Surrogate-model predictions for known or invented materials

* glassy silicon sodium phosphorus boron oxide (Si0.52Na0.25P0.12B0.11O1.63): ML-DFT (r2SCAN) (remark: a learned potential made the glass) static dielectric constant 4.90
* glassy Sb-Se-As-Ge (31 at.% Se, 25 at.% As and 7 at.% Ge, balance Sb): ML-DFT (r2SCAN) (remark: a learned potential made the glass) static dielectric constant 26.1
* glassy silicon boron phosphorus oxide (Si0.64B0.19P0.17O1.99): ML-DFT (r2SCAN) (remark: a learned potential made the glass) static dielectric constant 3.89
* glassy TiSiON (19.8 at.% Ti, 17.6 at.% Si, 38.2 at.% O and 24.4 at.% N): ML-DFT (r2SCAN) (remark: a learned potential made the glass) static dielectric constant 15.8
* glassy Si-doped GeO2 (21 cation % Si): ML-DFT (r2SCAN) (remark: a learned potential made the glass) static dielectric constant 5.16
* glassy aluminum titanium silicon oxide (Al0.5Ti0.42Si0.08O1.75): ML-DFT (r2SCAN) (remark: a learned potential made the glass) static dielectric constant 14.4
* glassy silicon tantalum magnesium oxide (Si0.58Ta0.26Mg0.16O1.97): ML-DFT (r2SCAN) (remark: a learned potential made the glass) static dielectric constant 7.23
* amorphous 58.9Ga2O3–19.6Sc2O3–21.4SrO (mol%): ML-DFT (r2SCAN) (remark: a learned potential made the glass) static dielectric constant 12.9
* glassy silicon potassium phosphorus sodium oxide (Si0.39K0.33P0.24Na0.04O1.565): ML-DFT (r2SCAN) (remark: a learned potential made the glass) static dielectric constant 5.60
* amorphous C58Pb35Si7 oxide: ML-DFT (r2SCAN) (remark: a learned potential made the glass) static dielectric constant 12.2
* glassy tin silicon magnesium oxide (Sn0.55Si0.26Mg0.19O1.81): ML-DFT (r2SCAN) (remark: a learned potential made the glass) static dielectric constant 10.9
* glassy SiCaON (31.1 at.% Si, 7.3 at.% Ca, 45.6 at.% O and 16 at.% N): ML-DFT (r2SCAN) (remark: a learned potential made the glass) static dielectric constant 6.97
* glassy yttrium hafnium oxide (Y0.5Hf0.5O1.75): ML-DFT (r2SCAN) (remark: a learned potential made the glass) static dielectric constant 19.2
* glassy lanthanum hafnium niobium oxide (La0.53Hf0.35Nb0.12O1.795): ML-DFT (r2SCAN) (remark: a learned potential made the glass) static dielectric constant 22.9
* glassy Te-Ge-Se (30 at.% Ge and 15 at.% Se, balance Te): ML-DFT (r2SCAN) (remark: a learned potential made the glass) static dielectric constant 21.5
* glassy Ge-Ga-Se (29 at.% Ga and 20 at.% Se, balance Ge): ML-DFT (r2SCAN) (remark: a learned potential made the glass) static dielectric constant 18.6
* glassy HfSiON (28.5 at.% Hf, 10 at.% Si, 30.8 at.% O and 30.8 at.% N): ML-DFT (r2SCAN) (remark: a learned potential made the glass) static dielectric constant 19.5
* amorphous Y57Zr27Hf9Si7 oxide: ML-DFT (r2SCAN) (remark: a learned potential made the glass) static dielectric constant 19.3
* amorphous Si61Ta24La15 oxide: ML-DFT (r2SCAN) (remark: a learned potential made the glass) static dielectric constant 8.6
* amorphous Hf56Co20Ta12Ti12 oxide: ML-DFT (r2SCAN) (remark: a learned potential made the glass) static dielectric constant 19.4
* glassy tin silicon aluminum gallium oxide (Sn0.38Si0.32Al0.19Ga0.11O1.85): ML-DFT (r2SCAN) (remark: a learned potential made the glass) static dielectric constant 9.1
* amorphous 59.8HfO2–14.9Al2O3–25.3TiO2 (mol%): ML-DFT (r2SCAN) (remark: a learned potential made the glass) static dielectric constant 18.2
* amorphous Ge32Sb30Se38: ML-DFT (r2SCAN) (remark: a learned potential made the glass) static dielectric constant 26.5
* amorphous Hf52Zr34Y14 oxide: ML-DFT (r2SCAN) (remark: a learned potential made the glass) static dielectric constant 20.9
* amorphous Al53Si47 oxynitride with 16% N: ML-DFT (r2SCAN) (remark: a learned potential made the glass) static dielectric constant 6.92
* glassy hafnium aluminum zirconium oxide (Hf0.47Al0.35Zr0.18O1.825): ML-DFT (r2SCAN) (remark: a learned potential made the glass) static dielectric constant 16.6
* amorphous Y54Mo43Al3 oxide: ML-DFT (r2SCAN) (remark: a learned potential made the glass) static dielectric constant 16.7
* glassy tantalum germanium barium oxide (Ta0.6Ge0.35Ba0.05O2.25): ML-DFT (r2SCAN) (remark: a learned potential made the glass) static dielectric constant 13.3
* amorphous Ge29S33Te30Ga8: ML-DFT (r2SCAN) (remark: a learned potential made the glass) static dielectric constant 15.8
* amorphous B92Y8 oxide: ML-DFT (r2SCAN) (remark: a learned potential made the glass) static dielectric constant 4.68
* glassy AlSiScON (18.7 at.% Al, 14.5 at.% Si, 5.9 at.% Sc, 51.2 at.% O and 9.8 at.% N): ML-DFT (r2SCAN) (remark: a learned potential made the glass) static dielectric constant 8.7
* glassy Se-S (11 at.% S, balance Se): ML-DFT (r2SCAN) (remark: a learned potential made the glass) static dielectric constant 7.7